Estimates for ideal, clean interfaces

Crystal; Theory; Remark; W_sep [J m⁻²]
MoO2 (001) (P4_2/mnm)/TiGe2 (111) (Fddd) stack; ML-predicted r2SCAN+rVV10; -; 1.34
NiAl (110) (Pm-3m)/Ti3AlC (110) (Pm-3m) stack; ML-predicted r2SCAN+rVV10; -; 3.91
Pt2B (0001) (P6_3/mmc)/LaGa2 (0001) (P6/mmm) stack; ML-predicted r2SCAN+rVV10; -; 3.45
YIr2 (111) (Fd-3m)/K2S (111) (Fm-3m) stack; ML-predicted r2SCAN+rVV10; this method failed a lab check: work of separation; 1.46
TiSi2 (001) (Fddd)/MgAg (111) (Pm-3m) stack; ML-predicted r2SCAN+rVV10; -; 2.17
P4mm BaTiO3(210) on R-3m TlBiS2(10-14); ML-predicted r2SCAN+rVV10; -; 1.13
Fd-3m Bi2Sn2O7(110) on P3121 Te(10-10); ML-predicted r2SCAN+rVV10; -; 0.25
P4/mbm KAlF4(001) on Ibam SiS2(110); ML-predicted r2SCAN+rVV10; -; 0.11
Pt (111)/YB6 (111); ML-predicted r2SCAN+rVV10; this method has passed no lab check, and failed one on pairs that react; 3.56
Be (0001) (P6_3/mmc)/CaGeN2 (110) (I-42d) stack; ML-predicted r2SCAN+rVV10; this method failed a lab check: work of separation; 1.65
TiTc (110) (Pm-3m)/CaCd2P2 (10-11) (P-3m1) stack; ML-predicted r2SCAN+rVV10; this method failed a lab check: work of separation; 2.64
NdCd (110) (Pm-3m)/ZnSnP2 (110) (I-42d) stack; ML-predicted r2SCAN+rVV10; this method failed a lab check: work of separation; 2.11